At the ML model of a dielectric-dependent hybrid + SOC level, SrTiO3/SrGeO3 on LaAl0.75Ga0.25O3(001) (remark: this method failed a lab check) shows a valence band offset of SrTiO3 with respect to SrGeO3 of 0.2 eV.
At the ML model of a dielectric-dependent hybrid + SOC level, the NaTaO3–Ba0.5Pb0.5TiO3 heterointerface on La0.5Bi0.5ScO3(001) (remark: this method failed a lab check) shows a valence band offset of NaTaO3 with respect to Ba0.5Pb0.5TiO3 of -0.9 eV.